Machine-learning estimates, not calculations

indium(III) phosphide, hafnium–lithium complex (Hf_In–Liᵢ) / surrogate DFT-HSE06 / pair binding energy (neutral defects, positive means attraction) -0.35 eV
alpha-aluminum oxide, silicon–copper complex (Si_Al–Cuᵢ) / ML-estimated DFT-HSE06 (remark: shallow levels aren't counted) / (+3/+2) level relative to the valence band maximum 2.28 eV
diamond (carbon), sulfur–potassium complex (S_C–Kᵢ) / ML-estimated DFT-HSE06 / pair binding energy ((S_C-Kᵢ)• from S_C× + Kᵢ•, positive means attraction) 0.78 eV
zinc(II) oxide, migration of the Fe_Zn–V_Zn pair, q = -3 / estimated DFT-HSE06 / migration barrier 0.98 eV
HfZrO4 in Pc, Sr on Hf's site next to Zn on Zr's site, an ordered alloy / ML-predicted DFT-HSE06 / pair binding energy ((Sr_Hf-Zn_Zr)′′ from Sr_Hf× + Zn_Zr′′, positive means attraction) 1.17 eV
aluminum nitride, manganese–yttrium complex (MnAl–YAl) / ML-predicted DFT-HSE06 / pair binding energy ((Mn_Al-Y_Al)•• from Mn_Al•• + Y_Al×, positive means attraction) 0.17 eV
wurtzite BeO in P63mc, vacancy of O next to interstitial Na / estimated DFT-HSE06 / pair binding energy ((V_O-Naᵢ)′′′ from V_O′′ + Naᵢ′, positive means attraction) 4.19 eV
m-hafnia, aluminum–strontium complex (AlHf–SrHf) / ML-DFT-HSE06 / pair binding energy (Fermi energy at mid-gap, positive means attraction) 0.22 eV
orthorhombic disilicon dinitride oxide, migration of the Ga_N–V_N pair, q = -1 / surrogate DFT-r2SCAN / migration barrier 4.28 eV
2H-WS2 in P63/mmc, Mg on W's site next to interstitial Ni / ML-predicted DFT-HSE06 / pair binding energy (neutral defects, positive means attraction) 1.63 eV
gallium(III) arsenide, migration of the S_As–V_As pair, q = 0 / surrogate DFT-HSE06 / migration barrier 2.56 eV
β-silicon nitride in P6₃/m, rhenium–zinc complex (ReSi–ZnSi) / ML-estimated DFT-HSE06 (remark: shallow levels aren't counted) / (0/-1) level relative to the valence band maximum 1.92 eV
4H-silicon carbide in P6₃mc, germanium–tellurium complex (GeSi–TeSi) / ML-predicted DFT-HSE06 / pair binding energy ((Ge_Si-Te_Si)× from Ge_Si× + Te_Si×, positive means attraction) -0.05 eV
gallium(III) phosphide, migration of the Li_Ga–V_Ga pair, q = -5 / surrogate DFT-HSE06 / migration barrier 1.86 eV
monoclinic zirconium dioxide in P2₁/c, yttrium–vacancy complex (YZr–VZr) / surrogate DFT-HSE06 / pair binding energy (Fermi energy at the conduction band edge, positive means attraction) -0.5 eV
rutile germania, interstitial indium (Inᵢ) diffusion, q = +3 / ML-predicted DFT-HSE06 / migration barrier 0.58 eV
hexagonal lanthana in P-3m1, chlorine–silicon complex (ClO–SiLa) / surrogate DFT-HSE06 (remark: shallow levels aren't counted) / (0/-2) level relative to the valence band maximum 4.95 eV
zircon-type hafnium orthosilicate, interstitial manganese (Mnᵢ) diffusion, q = +2 / estimated DFT-r2SCAN / migration barrier 0.41 eV
2H-molybdenum disulphide, barium–tungsten complex (BaMo–WMo) / ML-estimated DFT-HSE06 / pair binding energy ((Ba_Mo-W_Mo)× from Ba_Mo× + W_Mo×, positive means attraction) 0.15 eV
tetragonal stannous oxide, interstitial manganese (Mnᵢ) diffusion, q = +2 / ML-estimated DFT-HSE06 / migration barrier 0.64 eV
gallium(III) nitride, interstitial hydrogen (Hᵢ) diffusion, q = -1 / ML-DFT-r2SCAN / migration barrier 1.7 eV
BN in F-43m, La on B's site next to interstitial Fe / ML-predicted DFT-HSE06 / pair binding energy (neutral defects, positive means attraction) 0.73 eV
silicon, gallium–palladium complex (GaSi–PdSi) / ML-estimated DFT-HSE06 / pair binding energy (Fermi energy at the valence band edge, positive means attraction) 1.2 eV
aluminum arsenide, hafnium–silicon complex (HfAl–SiAl) / surrogate DFT-HSE06 / pair binding energy ((Hf_Al-Si_Al)× from Hf_Al× + Si_Al• + e⁻, positive means attraction) 0.22 eV